Predictions of a model fitted to DFT (not first-principles results).

| Formula | Space group | System | Theory | Remark | Result |
|---|---|---|---|---|---|
| potassium hafnium copper selenide KHf3Cu5Se9 | Cmme, No. 67 | at 300 K | ML-r2SCAN+rVV10 | - | isotopically pure lattice thermal conductivity 0.81 W/(m K) |
| Li4Tb3NdTe2S6 | R-3m | interstitial H | an ML model of the study of a defect (r2SCAN+rVV10, against HSE06's band edges) | further charges may be stable | defect's formation energy in mid-gap, under the growth that favours it 1.50 eV |